ML estimates for materials that may not exist (not calculations)

Q: What does ML-r2SCAN meta-GGA give for a neutral vacant Rb site in RbGePS [R3m] (rubidium-rich environment)?
A: The defect formation energy is 2.6 eV.

Q: What does ML-r²SCAN+U give for a neutral O vacancy in ZnNiZr2O6 [C2/c] (O-rich)?
A: The defect formation energy is 5.3 eV.